{"formula": "a-Al₂O₃ with a largely disordered RuZr metal gate", "xc": "ML-DFT (r2SCAN)", "remark": "a learned potential made the glass", "unrelaxed W_sep [J/m²]": 3.84}
{"formula": "Rb₅MoAu₃O₅", "sg": "P2₁, No. 4", "xc": "ML-hybrid DFT (HSE06)", "high-frequency dielectric constant": 3.61}
{"formula": "rhombohedral perovskite LaCuO₃ (10-14)/hexagonal WSe₂ (0001), lattice match 2", "xc": "ML-r2SCAN+rVV10", "remark": "this method failed a lab check", "interface separation energy [J/m²]": 0.45}
{"formula": "Pt (001)/rutile-type TiO₂ (110) interface", "xc": "ML-r2SCAN+rVV10 with HSE06 band edges", "n-type barrier height [eV]": 0.69}